Surrogate-model predictions

GeO2 (space group P42/mnm), +4 state of C atom at an interstitial site, rutile / estimated HSE06 / kinetic barrier to long-range diffusion 1.19 eV
rock-salt MgO, Ba_Mg–V_Mg pair, q = -2 / ML-r2SCAN / migration energy 2.69 eV
Y3Al5O12, Pd_i in charge state +2, garnet / estimated r2SCAN / migration energy 0.96 eV
ZnTe, Ti_Zn with a neighbouring V_Zn, q = -2, zinc-blende / ML-predicted r2SCAN / migration barrier 1.44 eV
Si (space group Fd-3m), interstitially diffusing Cu carrying total charge -1, diamond-cubic / surrogate r2SCAN / hopping barrier for long-range diffusion 0.49 eV
Sc2O3 (space group Ia-3), -5 state of vacancy-mediated Na_Sc (V_Sc partner), bixbyite / ML-predicted r2SCAN / migration barrier 2.34 eV
Al2O3 (space group R-3c), He migration by the interstitial mechanism, corundum, charge +2 / ML-estimated r2SCAN / rate-limiting migration barrier 2.79 eV
cuprite Cu2O, Si_int(-2) / ML-r2SCAN / kinetic barrier to long-range diffusion 0.67 eV
zinc-blende InP, diffusing Pt interstitials [0] / estimated r2SCAN / long-range migration barrier 0.74 eV
ZrO2 (space group P42/nmc), +2 state of Sr_i, tetragonal / ML-estimated HSE06 / migration barrier 2 eV
SiC (space group P63mc), Cl migration by the vacancy mechanism, 4H, on C's site, paired with a vacancy of C, charge +3 / ML-predicted HSE06 / migration barrier 4.33 eV
GaAs, +2 state of Ag on interstitial sites, zinc-blende / estimated HSE06 / long-range migration barrier 0.52 eV
SnO2 (space group P42/mnm), Cd interstitial [+2], rutile / estimated HSE06 / activation energy for migration 0.16 eV
zinc-blende GaP, W_Ga–V_Ga pair in the -2 charge state / surrogate r2SCAN / migration energy 2.33 eV
HfSiO4 (space group I41/amd), Sb interstitial carrying total charge +1, zircon-type / ML-predicted HSE06 / activation energy for migration 0.73 eV
BeO, S_O with a neighbouring V_O [0], wurtzite / ML-HSE06 / migration barrier 5.24 eV
zinc-blende ZnSe, Sc on Zn moving with a neighbouring V_Zn, q = -1 / surrogate HSE06 / activation energy for migration 1.45 eV
ordered zinc-blende Si₀.₅Ge₀.₅, vanadium hopping between interstitial positions, q = +1 / surrogate r²SCAN / migration barrier 1.07 eV
bixbyite In2O3, mobile interstitial Ge carrying total charge +4 / ML-r2SCAN / kinetic barrier to long-range diffusion 1.5 eV
LaAlO3, 0 state of interstitially diffusing Pd, rhombohedral / ML-estimated r2SCAN / energy barrier for diffusion (excluding formation) 1.06 eV
MoS2, Be_int(0), bulk 2H / ML-predicted r2SCAN / diffusion barrier 0.94 eV
CaF2 (space group Fm-3m), F-site Se with an adjacent F vacancy, q = +2, fluorite-type / estimated HSE06 / hopping barrier for long-range diffusion 2.07 eV
germanium, Cr interstitial in the 0 charge state / ML-predicted HSE06 / hopping barrier for long-range diffusion 0.55 eV
rhombohedral LiTaO3, Ru on interstitial sites [+4] / surrogate r2SCAN / migration barrier 2.94 eV
fluorite-type CoSi2, vacancy-mediated Re_Si (V_Si partner) / ML-estimated r2SCAN / migration barrier 2.33 eV
HfO2 (space group P21/c), B(Hf) diffusing via V(Hf) carrying total charge -5, monoclinic / ML-estimated r2SCAN / diffusion barrier 1.77 eV
AlN (space group P63mc), Hf_int in the +2 charge state, wurtzite / ML-estimated HSE06 / migration barrier 2.07 eV
C (space group Fd-3m), Cd(C) diffusing via V(C) in the -2 charge state, diamond-cubic / ML-r2SCAN / rate-limiting migration barrier 9.36 eV
ZrSiO4 (space group I41/amd), Pt on interstitial sites [0], zircon-type / surrogate HSE06 / migration enthalpy 0.57 eV
C54 TiSi2, P_Ti bound to a nearest-neighbour Ti vacancy / surrogate r2SCAN / migration barrier 3.51 eV
Al (space group Fm-3m), gallium hopping via vacancies, fcc, on Al's site, paired with a vacancy of Al / estimated r2SCAN / migration barrier 0.85 eV
GaN (space group P63mc), silver migration by the interstitial mechanism, wurtzite, charge +2 / estimated HSE06 / hopping barrier for long-range diffusion 0.9 eV